* triclinic C₂H₅KN₃O₄PS (space group P-1, triclinic), v_N⁰, N-rich: ML-r2SCAN+rVV10 change of net moment 1.01 μB
* trigonal GaH₄NaO₄ (space group P321, trigonal): ML-r2SCAN+rVV10 widest phonon gap 2203 cm-1
* tetragonal CdGeS₂Se₁₀Tl₂W₄ (space group I-42m, tetragonal): ML-r2SCAN+rVV10 hole mass (in the ab plane) 1.02 m_e
* orthorhombic CdRbTe₃Y (space group Cmcm, orthorhombic): ML-r2SCAN+rVV10 widest phonon gap 1 cm-1